ML-r²SCAN+U gives trigonal Ag6 Ba4 Fe1 In1 O6 Rh2 [P3m1] an α$_s$ (opaque sample) of 61.3 %.